crystal	symmetry	system	functional	remark	result
RbCa$_2$Br$_5$	No. 140	-	ML-r2SCAN+rVV10	-	bulk modulus 20 GPa
Ca6Sb2AsN	P21/c	S on As's site	ML-r2SCAN+rVV10 with HSE06 band edges	further charges may be stable	donor ionization energy (+/0) 0.0 eV
In2Cr2TiS6	C2/m	-	ML-r2SCAN shifted to the HSE06 gap	-	real refractive index (589 nm) 3.5
CaMgCuGa2	I-4m2	-	ML-r²SCAN	-	absorption cross section per unit volume of a small sphere in water from 700 to 1350 nm 6.6 μm²/μm³
CrCo$_6$C$_4$	No. 187	-	ML-r²SCAN	-	spin polarization of the current 12 %
In$_{0.5}$Al$_{0.5}$As/MgS$_{0.8125}$Se$_{0.1875}$, strained to GaAs$_{0.5}$Sb$_{0.5}$ (001)	-	-	ML-HSE06+SOC	-	predicted bandgap of MgS$_{0.8125}$Se$_{0.1875}$ 3.9 eV
Li2LaUTlSe2O13	C2	-	ML-HSE	-	normal-incidence reflectance below the band gap 0.10
TiAlCu$_4$O$_6$	No. 12	temp. 300 K	ML-r2SCAN+U	-	lattice thermal conductivity at a crystallite size of 100 nm 7 W m-1 K-1
TbRhZn	P-3m1	-	ML-r²SCAN	-	absorption cross section per unit volume of a small sphere in water from 700 to 1350 nm 5.3 μm²/μm³
LiFeReBr6	P-31c	-	ML-r2SCAN+U shifted to the HSE06 gap	-	long-wavelength refractive index 2.2
KRbU$_2$WO$_{10}$	No. 44	-	ML-r2SCAN shifted to the HSE06 gap+SOC	-	absorption threshold for vertical transitions at α = 1 μm⁻¹ 3.6 eV
La3Rh3Ga2	Cmcm	-	ML-r²SCAN	-	lightness in the CIE L*a*b* color space 78